Within ML-r2SCAN, η-Cr3Nb3C (remark: without LO-TO splitting) is found to have a highest zone-center phonon of 678 cm-1.